Rough figures, taken from calculations and perturbed at random.

[approximate hybrid DFT (HSE06)] The donor ionization energy (+/0) for Ga_Zr in monoclinic zirconia (P21/c) (remark: the host may rearrange around Ga_Zr(+1)) is 4.95 eV.
The predicted donor ionization energy (+/0) for a nearest-neighbor Al_La–Y_La pair in hexagonal lanthanum oxide (remark: the host may rearrange around Al_La–Y_La(+1)), using approximate hybrid DFT (HSE06), is about 4.59 eV.
Note on a nearest-neighbor N_O–Sc_Hf pair in HfZrO4 (HZO) (Pc, ordered alloy): trap depth Ec − Et (0/2−) with approximate hybrid DFT (HSE06) is 3.30 eV.
Next is a nearest-neighbor Al_Y–N_O pair in cubic yttrium oxide (Ia-3), where approximate hybrid DFT (HSE06) puts the trap depth Ec − Et (0/−) at about 3.2 eV.
For a nearest-neighbor F_O–Y_Hf pair in HfZrO4 (HZO) (Pc, ordered alloy), the approximate hybrid DFT (HSE06) trap depth Ec − Et (0/2−) is about 0.13 eV.
For a nearest-neighbor W_Hf–O_i pair in monoclinic hafnium oxide (P21/c) (remark: W_Hf–O_i(+2) is lower with its parts further apart), the approximate hybrid DFT (HSE06) trap depth Ec − Et (2+/0) is about 3.73 eV.
For a nearest-neighbor Hf_Si–V_O pair in quartz (silica) (P3221) (remark: Hf_Si–v_O(+2) may not be converged), the approximate hybrid DFT (HSE06) trap depth Ec − Et (2+/0) is 4.19 eV.
In the case of a nearest-neighbor Ge_Si–V_Si pair in alpha-quartz silica (remark: a lower state of Ge_Si–v_Si(+1) may be missing; Ge_Si–v_Si can rearrange into a lower defect), the donor ionization energy (+/0) from approximate hybrid DFT (HSE06) is 6.8 eV.
For a nearest-neighbor V_Al–V_O pair in rhombohedral lanthanum aluminate (remark: the host may rearrange around v_Al–v_O(+2); the host may rearrange around v_Al–v_O(+1)), the trap depth Ec − Et (2+/+) at the approximate hybrid DFT (HSE06) level of theory is about 4.18 eV.
Turning to a nearest-neighbor C_O–C_O pair in c-indium oxide (remark: a level of C_O–C_O may be missing), the approximate hybrid DFT (HSE06) trap depth Ec − Et (4+/2+) amounts to about 1.18 eV.
